Estimates for ideal, clean interfaces

Crystal & Theory & Work of separation [J/m²] \\
\hline
cubic Li$_2$AgSb(110)/cubic SiC$_2$N$_4$(110) & ML-predicted r²SCAN+rVV10 & 0.8 \\
fcc Au(111)/tetragonal Pd$_4$S(100) & ML-predicted r²SCAN+rVV10 & 2.8 \\